At the ML-r²SCAN with HSE06 band edges level, CuGa2 on O-terminated diamond(001) (remark: this method failed a lab check) shows an electron barrier of 3.61 eV.

According to ML-r²SCAN with HSE06 band edges, ZnSe(001) with a ZrNi2Ga overlayer (remark: this method failed a lab check) has an electron barrier of 0.88 eV.